Estimated by a model fitted to DFT

Task: estimate the ML-predicted HSE06 result for the P_Hf-N_i complex in m-HfO2.
Answer: binding energy (positive if they attract) (between neutral defects) 3.38 eV

Q: What does ML-predicted HSE06 give for one P atom in place of a host Si atom adjacent to Na at an interstitial site in zircon (ZrSiO4)?
A: The energy released by the reaction P_Si(-1) + Na_i(+1) → P_Si–Na_i(0) is 1.12 eV.

Q: What does ML-estimated HSE06 give for a single Mo atom replacing Zr immediately neighbouring the Mn interstitial in monoclinic ZrO2?
A: The binding energy (attraction positive) for Mo_Zr(0) + Mn_i(+1) → Mo_Zr–Mn_i(+1) is 0.63 eV.

Q: What does estimated HSE06 give for a nearest-neighbor pair of a missing cerium atom and beryllium in place of one cerium atom in cubic CeO2?
A: The equilibrium binding energy at mid-gap is 0.36 eV.

Q: What does ML-HSE06 give for Hf on the Ga sublattice directly beside Fe occupying one Ga site in β-Ga2O3?
A: The complex binding energy, Fe_Ga(-1) + Hf_Ga(+1) → Fe_Ga–Hf_Ga(0) is 0.61 eV.

Task: estimate the ML-predicted HSE06 result for substitutional Ga on the P sublattice paired with Sn at an In site in cubic InP in F-43m.
Answer: pair binding energy for a Fermi level at mid-gap 0.63 eV

Q: What does estimated HSE06 give for a complex of N in place of one O atom and a Ni_i interstitial in θ-Al2O3?
A: The stabilization energy of the pair in N_O(0) + Ni_i(+1) → N_O–Ni_i(+1) is 1.75 eV.

Task: estimate the ML-HSE06 result for Ge on Si's site next to interstitial vanadium (V, which isn't a vacancy) in diamond cubic Si in Fd-3m.
Answer: binding energy Eb for neutral defects (positive = bound) 0.03 eV

Q: What does ML-HSE06 give for Ba on Si's site next to Sc on Si's site in low quartz (SiO2)?
A: The defect-pair binding energy for Ba_Si(0) + Sc_Si(-1) → Ba_Si–Sc_Si(-1) is 1.3 eV.

Task: estimate the surrogate HSE06 result for W on In's site next to interstitial Cl in bixbyite In2O3 in Ia-3.
Answer: binding energy of the complex formed via W_In(+3) + Cl_i(+1) → W_In–Cl_i(+4) -0.99 eV

Task: estimate the ML-predicted HSE06 result for a single Zr atom replacing Ga in the first coordination shell of one Sc atom in place of a host Ga atom in hexagonal GaN.
Answer: binding energy (Fermi level at mid-gap) 0.09 eV

Q: What does estimated HSE06 give for substitutional S on the C site and the Sr-on-Si substitution side by side in 4H-SiC in P63mc?
A: The complex binding energy, S_C(+2) + Sr_Si(-2) → S_C–Sr_Si(0) is 2.51 eV.